Surrogate-model predictions

According to ML-estimated r2SCAN+rVV10, Pt2Te3(0001) (R-3m) deposited on Pt2Ge3(001) (Pnma) has a work of separation of 0.82 J/m².

According to ML-estimated r2SCAN+rVV10, Pb(111) on top of TiAl-terminated antiperovskite-type Ti3AlC(001) (remark: this method has passed no lab check, and failed one on pairs that react) has a work of separation of 1.69 J/m².

According to ML-estimated r2SCAN+rVV10, Pd3Sn(100) (Pm-3m) deposited on PaAs2(001) (P4/nmm) has a work of separation of 3.06 J/m².

At the ML-estimated r2SCAN+rVV10 level, NaMgF3(010) (Pnma) deposited on La2TiO5(100) (Pnma) shows a work of separation of 1.35 J/m².